Estimated by a model fitted to DFT

compound	symmetry	system	theory	remark	result
α-quartz SiO2	-	1NN complex of interstitial H with Ga on the O sublattice	ML-estimated HSE06	shallow levels aren't counted	transition level below conduction band (0/-2) 0.86 eV
zinc-blende GaAs	F-43m	single Ti atom replacing Ga and the F interstitial side by side	ML-estimated HSE06	-	complex binding energy for total charge 0 0.66 eV
wurtzite AlN	P63mc	first-neighbour pair formed by As occupying one Al site and Mg occupying one Al site	surrogate HSE06	-	binding energy, neutral complex from neutral partners 3.11 eV
corundum (Al2O3)	-	F_O-Re_Al pair	ML-estimated HSE06	-	energy released by the reaction F_O(+1) + Re_Al(+2) → F_O–Re_Al(+3) -0.94 eV
ZnSe	F-43m	W hopping via vacancies, zinc-blende, on Zn's site, paired with a vacancy of Zn, charge +2	ML-estimated r2SCAN	-	long-range migration barrier 2 eV
monoclinic ZrO2	P21/c	Ni_i defect paired with Ca occupying one Zr site at nearest-neighbour distance	ML-estimated HSE06	-	neutral complex dissociation energy 4.24 eV
baddeleyite-type HfO2	-	Si occupying one Hf site as a nearest neighbour of substitutional As on the O site	surrogate HSE06	-	binding energy (positive if they attract) (As_O(+1) + Si_Hf(0) → As_O–Si_Hf(+1)) 2.23 eV
4H-SiC	-	carbon vacancy beside substitutional arsenic on the carbon sublattice	estimated HSE06	-	binding energy (positive if they attract) (Fermi level at mid-gap) 0.76 eV
Si	Fd-3m	Ti migration by the vacancy mechanism, diamond-cubic, on Si's site, paired with a vacancy of Si, charge 0	estimated r2SCAN	-	migration energy 1.72 eV
anatase TiO2	-	complex of substitutional Sc on the Ti site and a single H interstitial at nearest-neighbour separation	estimated HSE06	-	binding energy (positive if they attract) (between neutral defects) 2.94 eV
zincite (ZnO)	-	1NN complex of Ga substituting for O with the Zn_i defect	ML-estimated HSE06	-	association energy for Ga_O(+3) + Zn_i(+2) → Ga_O–Zn_i(+5) -1.7 eV
tetragonal rutile SnO2	-	Ag_Sn-Zn_Sn complex	ML-estimated HSE06	shallow levels aren't counted	ε(-1/-2) above the valence band maximum 1.53 eV
crystalline InGaZnO4, with Ga and Zn ordered in rows	-	Cd atom occupying a Zn site paired with Y replacing a Ga atom	surrogate HSE06	-	charge-conserving binding energy for Cd_Zn(0) + Y_Ga(0) → Cd_Zn–Y_Ga(0) 0.05 eV
zinc-blende ZnS	F-43m	interstitial Cu with a single C interstitial as its nearest neighbour	estimated HSE06	-	binding energy of the pair in charge state +1 0.77 eV
Hf0.5Zr0.5O2 in hafnia's polar orthorhombic form, with Hf and Zr in alternate (001) planes	-	vacancy left by a missing Hf atom immediately neighbouring one Mn atom in an interstitial position	surrogate HSE06	shallow levels aren't counted	E_C − ε(-1/-2) 2.36 eV
rutile GeO2	P42/mnm	Cl on O's site next to S on O's site	ML-predicted HSE06	-	binding energy (positive if they attract) (Cl_O(+1) + S_O(0) → Cl_O–S_O(+1)) 0.19 eV
2H-WSe2	P63/mmc	first-neighbour pair formed by the N-on-Se substitution and one P atom in place of a host Se atom	ML-estimated HSE06	-	binding energy in the neutral charge state 0.37 eV
bulk 2H-MoS2	-	In-on-Mo substitution immediately neighbouring Re at a site normally held by Mo	estimated HSE06	shallow levels aren't counted	transition level above valence band (0/-1) 0.05 eV
diamond	-	single C interstitial with a single O atom replacing C as its nearest neighbour	ML-estimated HSE06	-	charge-conserving binding energy for O_C(0) + C_i(0) → O_C–C_i(0) 5.34 eV
zinc-blende InP	-	first-neighbour pair formed by the Sb_In substitutional defect and substitutional P on the In site	surrogate HSE06	-	equilibrium binding energy at mid-gap -0.18 eV
wurtzite GaN	P63mc	Cr interstitial as a nearest neighbour of a vacant N site	ML-predicted HSE06	shallow levels aren't counted	ε(+2/+1) − E_V 1.64 eV
CuAu-type InGaAs₂	-	defect pair of Mg replacing Ga and vanadium in an interstitial position, an ordered alloy	ML-HSE06 hybrid DFT	-	complex binding energy ((Mg_Ga–vanadiumᵢ)⁺ formed from Mg_Ga⁻ + vanadiumᵢ²⁺, isolated defects minus complex) 0.83 eV
bixbyite In2O3	-	nearest-neighbour pair of Te substituting for O and S occupying one O site	estimated HSE06	-	binding energy (positive if they attract) (between neutral defects) 0.36 eV
Ge	-	Hf_i in charge state +4, diamond-cubic	ML-estimated HSE06	-	migration enthalpy 1.64 eV